Wherever a method is named below, the value is a machine-learned estimate of what it would give, not a calculation or measurement. Some random noise has been added.

For the defect in diamond-cubic Ge (Fd-3m) made by adding a single nickel interstitial to a single PV defect (remark: all defects neutral), the stepwise interstitial binding energy at the estimated HSE level of theory is 3.5 eV.
The predicted relaxed work of adhesion for Ti(0001) on Sr-ended SrHfO3(010) with an amount of oxygen equivalent to 0.29 ML where the two meet (remark: this method failed a lab check: a work of adhesion's change between two substrates), using estimated r2SCAN+rVV10, is 1.90 J/m².
Going by estimated r²SCAN, the bulk-to-interface segregation energy for the manganese interstitial at the boundary between Ge(100) and a film of RhSi (remark: an idealized interface) should be about -2.1 eV.
Going by estimated r2SCAN+rVV10, the separation energy per unit area (after relaxation, impurity kept on the side that minimizes the energy) for ZnO(10-10) covered first with chromium at 1.83 monolayer coverage and then with Sb(0001) (remark: this method failed a lab check: a work of adhesion's change between two substrates) should be 1.57 J/m².
With exchange and correlation described by estimated HSE, the binding energy (energy released on pairing) for neutral defects for the (Mo$_\text{Al}$ + O$_\text{N}$) complex in AlN (aluminum nitride) is 0.60 eV.
What does estimated HSE give for the interstitial trapping energy (energy before capture minus energy after, neutral charge states throughout) of an extra manganese atom between lattice sites attached to a vacancy decorated with four Sn on adjacent substitutional sites in diamond cubic Si (Fd-3m)? 1.8 eV.
Modelling an extra scandium atom between lattice sites at the Si(111) face beneath a layer of ZrGe (remark: an idealized interface) with estimated r²SCAN, one finds that the segregation energy (negative when the best interface site is more stable than a site inside the semiconductor) is -1.08 eV.
The estimated r2SCAN+rVV10 result for the relaxed separation energy per unit area of a layer of Rh(001) on a substrate of MgGa2O4(001) with 1/2 ML of boron sandwiched between them (remark: this method failed a lab check: a work of adhesion's change between two substrates) is 1.7 J/m².
Applied to a C interstitial defect next to Si-site Mg in zinc-blende SiGe (#216, ordered alloy), estimated HSE gives the E_b (neutral pair from neutral constituents, positive means attraction) as 0.5 eV.
When substitutional beryllium at the buried interface of NiSb-covered SiGe(100) (remark: an idealized interface) is treated with estimated r²SCAN, the energy of segregation (dopant at the optimal interface site minus dopant in the semiconductor) is about -0.5 eV.
The pairing energy (> 0 is attractive) for neutral defects obtained with estimated HSE for As on O's site next to interstitial O in monoclinic ZrO2 (P21/c) is 3.22 eV.
Question: For silver at an interstitial site located at the Si(111)/Ti2In5 (relaxed from COD 7222709) boundary (remark: an idealized interface), what is the interface segregation energy (lowest-energy interface site minus semiconductor bulk site) in estimated r²SCAN? Answer: -1.8 eV.
The short answer is that the estimated HSE E_bind (positive means attraction) for neutral pair from neutral constituents for the Ru(i)–Al(Si) complex in zinc-blende Si0.5Ge0.5 (F-43m, an ordered alloy) is about 1.75 eV.
The dopant segregation energy (best interface site relative to the semiconductor interior, negative if the interface is preferred) obtained with estimated r²SCAN for aluminum on the Si sublattice at the plane of contact between C49-TiSi2 and SiGe(110) (remark: an idealized interface) is -0.8 eV.
In estimated HSE, the stepwise interstitial binding energy associated with one hafnium atom in an interstitial position attached to the vacancy-centred B3V cluster in Si (remark: all defects neutral) is 5.1 eV.
With estimated HSE, the incremental binding energy (separate cluster and interstitial minus the combined complex, all neutral) for hydrogen at an interstitial site trapped by the vacancy-dopant cluster Bi2V in α-germanium is about 1.67 eV.
For the binding energy for neutral defects (> 0 is attractive) of a complex of vanadium in an interstitial position and zirconium in an interstitial position in cubic yttria (Ia$\bar{3}$), estimated HSE yields about 1.2 eV.
The estimated HSE pair stabilization energy (energy saved by combining two neutral defects into a neutral complex) for the 1NN complex of the antimony-on-Mo substitution with carbon at a site normally held by Mo in ML MoTe2 is about 1.7 eV.
